Estimates, from a fitted model

For each compound: ML-estimated fundamental band gap [electron volts]; ML-estimated modulus of rigidity [GPa]; ML-estimated average atomic volume [Å³]; ML-estimated thermal conductivity [W/(m K)]
Mo₃FeBaO₈ (P6₃mc) is 1.0, 55, 12.29, 3.3
Zn₀.₉₈Be₂.₀₂P₂ (P4₂/nmc) is 1.6, 63, 14.22, 9
HfCu₂Se₂S is 1.1, 26.3, 20.0, 1.0
FeSrSeF is 1.7, 31.7, 18.65, 2.5
Cd₀.₉₅Zn₀.₀₅Se is 1.8, 16.1, 27.8, 4.5
Gd2MnIn2S2N4 is 1.4, 53, 16.16, 3.8
Sr6Te6H12O24 is 4.1, 19.9, 13.36, 1.3
Ba9Ta4S19 is 2.2, 18.2, 27.3, 0.78
Ce₂SeO₂ (I4/mmm) is 2.3, 46.8, 19.86, 3.4
ZnMnTi₂N₄ is 1.4, 98, 10.48, 7.3
BaCu2Ge0.35Sn0.65Se4 is 1.6, 21.2, 25.8, 0.69
Ba₃In₂As₄O₁₆ is 3.6, 33.5, 14.82, 2.1
Li₂B₂Ga₂O₇ is 4.9, 41.4, 10.45, 4.1
Zn₃Sn₂Rb₂S₈ is 2.8, 14.6, 26.3, 1.1
W₃EuRb₆Br₁₈Cl₂ is 1.5, 6.4, 33.6, 0.55
Hf₀.₅Ti₀.₅Se₂ (P-3m1) is 0.30, 23.9, 23.1, 2.9
V₂NiRb₂Se₇ is 0.68, 9.3, 27.2, 0.80
Ba₄.₅Sr₀.₅In₆O₁₄ is 3.0, 45.1, 16.04, 2.5
Tb₀.₉₉Sc₀.₀₁TaO₄ is 4.8, 77, 12.49, 2.7
KAlTe2 is 2.7, 12.3, 32.5, 1.2
Hf0.3Zr0.7PN3 is 3.1, 96, 11.51, 6.1
TbKSe₂ is 3.0, 24.4, 29.0, 2.7
Dy2Fe2AsPO10 is 3.0, 49.1, 12.46, 2.2
In₁₅.₂Sb₁₀.₈S₃₈ is 1.7, 17.7, 23.5, 1.0
NaBr0.05I0.95 is 5.7, 8.6, 33.8, 1.3
NaAl(ClO3)4 is 7.5, 13.6, 14.22, 1.7
CuInTeF (P4/nmm) is 1.1, 14.3, 19.54, 2.9
Zr₀.₉Hf₀.₁SrO₃ is 5.4, 91, 13.77, 4.0
BeP₂Sn is 1.6, 52, 19.68, 19
Li₁.₈₈₄Ni₀.₀₃₇₆Mn₀.₀₀₀₈O (Fm-3m) is 4.0, 64, 8.35, 11
In4SnSe7 is 1.8, 14.7, 28.2, 0.78
Cs1.25K0.75MgSn3Se8 is 2.0, 9.8, 32.1, 0.56